Output of a DFT surrogate for materials that may not exist (not first-principles results)

ML-r2SCAN meta-GGA run on orthorhombic Ca2FeCu2 [Immm, #71] finished: inverse volume compressibility = 53 GPa
ML-r2SCAN+U run on orthorhombic FrMn2V2O7Cl [Pma2, #28] finished: inverse volume compressibility = 41 GPa
ML-r2SCAN meta-GGA run on NaGeB6 [Cmcm] finished: inverse volume compressibility = 145 GPa
ML-r2SCAN meta-GGA run on hexagonal LuTi6Ge6 [P6/mmm, #191] finished: inverse volume compressibility = 128 GPa
ML-r2SCAN+rVV10 run on monoclinic Ca3Ga2Sb4 [C2/m, #12] finished: inverse volume compressibility = 39 GPa
ML-r2SCAN meta-GGA run on Zr54Os17 [Immm] finished: inverse volume compressibility = 130 GPa
ML-r2SCAN meta-GGA run on cubic In2Si5Ni6MoRh [Fm-3, #202] finished: inverse volume compressibility = 178 GPa
ML-r2SCAN meta-GGA run on orthorhombic ZnIn12Cu2AgIr3 [Amm2, #38] finished: inverse volume compressibility = 87 GPa
ML-r2SCAN meta-GGA run on cubic LaMgAg4 [F-43m, #216] finished: inverse volume compressibility = 77 GPa
ML-r2SCAN meta-GGA run on monoclinic Zr5Ga5Ge2 [C2/m, #12] finished: inverse volume compressibility = 119 GPa
ML-r2SCAN meta-GGA run on hexagonal YAg2Al [P63/mmc, #194] finished: inverse volume compressibility = 87 GPa
ML-r2SCAN meta-GGA run on tetragonal Zn4Mn5Al [P4/mmm, #123] finished: inverse volume compressibility = 86 GPa
ML-r2SCAN meta-GGA run on tetragonal HfBeNb53Si15N6 [I-4m2, #119] finished: inverse volume compressibility = 205 GPa
ML-r2SCAN meta-GGA run on tetragonal V2CrAu [P42/mmc, #131] finished: inverse volume compressibility = 136 GPa
ML-r2SCAN meta-GGA run on tetragonal Li4Ac8InPd3O24 [I-4, #82] finished: inverse volume compressibility = 122 GPa
ML-r2SCAN meta-GGA run on hexagonal YRh6Si4 [P-6m2, #187] finished: inverse volume compressibility = 219 GPa